At the ML-r2SCAN+rVV10 level, Os(0001) on Zr-ended SrZrO3(101) (orthorhombic perovskite structure) (remark: this method failed a lab check) shows a work of interfacial separation per unit area of 1.61 J/m^2.
At the ML-r2SCAN+rVV10 level, BeO (101̄0) with a Na (110) overlayer (remark: this method failed a lab check) shows a work of interfacial separation per unit area of 0.33 J/m^2.
At the ML-r2SCAN+rVV10 level, Hf-terminated SrHfO₃ (101) with a CuZn (110) overlayer (remark: this method failed a lab check) shows a work of interfacial separation per unit area of 1.16 J/m^2.
According to ML-r2SCAN+rVV10, α-silicon nitride-type Si₃N₄ (101̄0) with a Pb (111) overlayer (remark: this method failed a lab check) has a work of interfacial separation per unit area of 1.18 J/m^2.
According to ML-r2SCAN+rVV10, Mg-terminated KMgF₃ (001) with a Pd (001) overlayer (remark: this method failed a lab check) has a work of interfacial separation per unit area of 0.65 J/m^2.
According to ML-r2SCAN+rVV10, Pd₂Si (101̄1) with a Rh (001) overlayer (remark: this method failed a lab check) has a work of interfacial separation per unit area of 3.75 J/m^2.
At the ML-r2SCAN+rVV10 level, Al-terminated AlB₂ (101̄4) with a Na (110) overlayer (remark: this method failed a lab check) shows a work of interfacial separation per unit area of 1.24 J/m^2.
At the ML-r2SCAN+rVV10 level, rutile-type TiO₂ (100) with a Cu (001) overlayer (remark: this method failed a lab check) shows a work of interfacial separation per unit area of 0.89 J/m^2.
At the ML-r2SCAN+rVV10 level, Na₂O (111) with an In (101) overlayer (remark: this method failed a lab check) shows a work of interfacial separation per unit area of 0.55 J/m^2.
According to ML-r2SCAN+rVV10, rutile-type GeO₂ (100) with a Na (110) overlayer (remark: this method failed a lab check) has a work of interfacial separation per unit area of 1.42 J/m^2.
According to ML-r2SCAN+rVV10, Nb₂C (0001) with a Pd (001) overlayer (remark: this method failed a lab check) has a work of interfacial separation per unit area of 5.50 J/m^2.
According to ML-r2SCAN+rVV10, polar orthorhombic hafnia-type ZrO₂ (100) with a K (110) overlayer (remark: this method failed a lab check) has a work of interfacial separation per unit area of 0.61 J/m^2.
According to ML-r2SCAN+rVV10, Sb(0001) on VC(001) (rock salt structure) (remark: this method failed a lab check) has a work of interfacial separation per unit area of 0.61 J/m^2.
According to ML-r2SCAN+rVV10, α-cristobalite-type SiO₂ (101) with a CoAl (110) overlayer (remark: this method failed a lab check) has a work of interfacial separation per unit area of 0.22 J/m^2.
At the ML-r2SCAN+rVV10 level, Pt(001) on Al-ended Ti2AlN(0001) (211 MAX structure) (remark: this method failed a lab check) shows a work of interfacial separation per unit area of 5.35 J/m^2.
According to ML-r2SCAN+rVV10, MoB₂ (101̄4) with a Li (110) overlayer (remark: this method failed a lab check) has a work of interfacial separation per unit area of 2.59 J/m^2.
According to ML-r2SCAN+rVV10, Y₂Si₂O₇ (111) with a Co (0001) overlayer (remark: this method failed a lab check) has a work of interfacial separation per unit area of 1.06 J/m^2.
At the ML-r2SCAN+rVV10 level, NiSi (011) with a Sb (0001) overlayer (remark: this method failed a lab check) shows a work of interfacial separation per unit area of 0.99 J/m^2.
According to ML-r2SCAN+rVV10, Si-terminated Mo₅Si₃ (110) with a CuZn (110) overlayer (remark: this method failed a lab check) has a work of interfacial separation per unit area of 2.68 J/m^2.
At the ML-r2SCAN+rVV10 level, MoC (101̄0) with an Ir (001) overlayer (remark: this method failed a lab check) shows a work of interfacial separation per unit area of 5.70 J/m^2.
At the ML-r2SCAN+rVV10 level, V(110) on SiC(10−10) (4H structure) (remark: this method failed a lab check) shows a work of interfacial separation per unit area of 4.53 J/m^2.
At the ML-r2SCAN+rVV10 level, Li₃PO₄ (110) with a Ru (0001) overlayer (remark: this method failed a lab check) shows a work of interfacial separation per unit area of 0.68 J/m^2.
At the ML-r2SCAN+rVV10 level, Co(0001) on AlF3(11−20) (rhombohedral trifluoride structure) (remark: this method failed a lab check) shows a work of interfacial separation per unit area of 0.30 J/m^2.
At the ML-r2SCAN+rVV10 level, BaSO₄ (001) with a La (111) overlayer (remark: this method failed a lab check) shows a work of interfacial separation per unit area of 0.70 J/m^2.
At the ML-r2SCAN+rVV10 level, WB (110) with a Fe (110) overlayer (remark: this method failed a lab check) shows a work of interfacial separation per unit area of 4.39 J/m^2.
According to ML-r2SCAN+rVV10, YAlO₃ (001) with a Zr (0001) overlayer (remark: this method failed a lab check) has a work of interfacial separation per unit area of 2.26 J/m^2.
According to ML-r2SCAN+rVV10, Pd(111) on Al-ended LiAlO2(101) (γ-LiAlO2 structure) (remark: this method failed a lab check) has a work of interfacial separation per unit area of 1.45 J/m^2.
At the ML-r2SCAN+rVV10 level, SrO-terminated SrTiO₃ (001) with an Ir (111) overlayer (remark: this method failed a lab check) shows a work of interfacial separation per unit area of 0.90 J/m^2.
At the ML-r2SCAN+rVV10 level, SrO-terminated SrTiO₃ (001) with an Au (111) overlayer (remark: this method failed a lab check) shows a work of interfacial separation per unit area of 0.77 J/m^2.
According to ML-r2SCAN+rVV10, MoO₂ (1̄01) with a Pb (001) overlayer (remark: this method failed a lab check) has a work of interfacial separation per unit area of 0.50 J/m^2.
According to ML-r2SCAN+rVV10, baddeleyite-type HfO₂ (001) with a Tl (0001) overlayer (remark: this method failed a lab check) has a work of interfacial separation per unit area of 0.54 J/m^2.
At the ML-r2SCAN+rVV10 level, Ti-terminated Ti₂AlN (0001) with a La (001) overlayer (remark: this method failed a lab check) shows a work of interfacial separation per unit area of 2.78 J/m^2.